Estimates for ideal, clean interfaces

At the ML-r2SCAN+rVV10 level, CaI2(0001) [P-3m1] with a PrCd(100) [Pm-3m] overlayer (remark: this method failed a lab check: work of separation) shows an ideal work of separation of 0.3 J m⁻². According to ML-r2SCAN+rVV10, LaRh(001) [Cmcm] with a Zr3AlN(001) [Cmcm] overlayer has an ideal work of separation of 2.6 J m⁻². At the ML-r2SCAN+rVV10 level, R-3m GaGeTe(0001) on P-3m1 La2O3(01-11) shows an ideal work of separation of 0.4 J m⁻². According to ML-r2SCAN+rVV10, K2SnCl6(110) [Fm-3m] with a Pd2Si(10-10) [P-62m] overlayer (remark: this method failed a lab check: work of separation) has an ideal work of separation of 0.4 J m⁻².